# Neural-network predictions for known or invented materials (not simulated directly)

NdIO4 [I4_1/a] by ML-r2SCAN shifted to the HSE06 gap => ordinary refractive index at 589 nm 2.12